1. Zr7Nb (C2/m): ML-r2SCAN meta-GGA B_0 95 GPa
2. BaSr2Te9O24 (P312): ML-r2SCAN meta-GGA B_0 60 GPa
3. monoclinic Ag4 Bi4 Ca2 Sb2 Te13 (C2): ML-r2SCAN+rVV10 B_0 39.3 GPa
4. Zn3Sn4Ru3S4 (R-3m): ML-r2SCAN meta-GGA B_0 101 GPa
5. trigonal Bi3 O14 Sb1 Si2 Sr3 (P321): ML-r2SCAN meta-GGA B_0 82 GPa
6. monoclinic Ni2 O2 Os3 Sb3 Si2 (P2/c): ML-r2SCAN+rVV10 B_0 123 GPa
7. triclinic Mo4 O12 Zn1 (P-1): ML-r2SCAN+U B_0 88 GPa
8. orthorhombic C5 N4 U2 Zr7 (Immm): ML-r2SCAN meta-GGA B_0 225 GPa